# A fitted model's guesses for possibly hypothetical materials (not simulated directly)

YMg9Ta6In6Ag9 (P21/c, #14) by ML-DFT-r2SCAN → plasmonic quality factor −ε_1/ε_2 at 633 nm 0.18
BaRu8Zn4 (I4/mmm) by ML-DFT-r2SCAN → plasmonic quality factor −ε_1/ε_2 at 633 nm 0.12
Pd5GaSn (P4/mmm) by ML-DFT-r2SCAN → plasmonic quality factor −ε_1/ε_2 at 633 nm 0.33
ScPd5Te (P4/mmm) by ML-DFT-r2SCAN → plasmonic quality factor −ε_1/ε_2 at 633 nm 0.16
YAg7Ga5 (Imm2, #44) by ML-DFT-r2SCAN → plasmonic quality factor −ε_1/ε_2 at 633 nm 0.68
La3Ag2Ga (P4/mmm, #123) by ML-DFT-r2SCAN → plasmonic quality factor −ε_1/ε_2 at 633 nm 0.30
Al2CrGa8Ag4 (Cmmm, #65) by ML-DFT-r2SCAN → plasmonic quality factor −ε_1/ε_2 at 633 nm 0.49
Mg4Pt2RhGe (P-4m2, #115) by ML-DFT-r2SCAN → plasmonic quality factor −ε_1/ε_2 at 633 nm 0.57